Neural-network predictions for possibly hypothetical materials (not simulated directly).

[ML-r²SCAN] InGa4Sb5 in I-4: bulk modulus B_0 = 51.5 GPa
[ML-r2SCAN+rVV10 with HSE06 band edges] P-3c1 Mg4Ta2O9(0001) on Fm-3m lead sulfide (100): barrier height for holes going from Mg4Ta2O9 to PbS = -2.80 eV
[ML-r²SCAN] Ga4In3(112) surface in I4/mmm: E_vac − E_F = 4.02 eV
[ML-r2SCAN+rVV10 with HSE06 band edges] I4/mmm molybdenum disilicide (001) deposited on Fm-3m thallium hexachloroplatinate (100), coincidence cell 3 (remark: this method failed a lab check): Schottky barrier to the conduction band = 0.54 eV
[ML-HSE06 with spin-orbit coupling where it matters, over all directions] Zn2YVN4 in I-4: electron band mass = 1.01 m_0
[ML-r2SCAN+rVV10] bilayer Au2Te3O10 (remark: this method failed a lab check): work of separation W_sep = 0.583 J m⁻²
[ML-r²SCAN] solid solution of calcium in aluminum at a temperature of 500 K: GB segregation free energy = -1.11 eV
[ML-r²SCAN] Hf2Al3(100) surface in Fdd2: E_vac − E_F = 3.93 eV